Hg₄Se₃S (No. 115)
functional: ML-r2SCAN+rVV10
hydrostatic bulk modulus: 54 GPa

Ti2V3Th4 (P2221)
functional: ML-r²SCAN
hydrostatic bulk modulus: 72 GPa

NbRuBaO₆ (No. 5)
functional: ML-r²SCAN
hydrostatic bulk modulus: 85 GPa

AlZrV (No. 99)
functional: ML-r²SCAN
hydrostatic bulk modulus: 110 GPa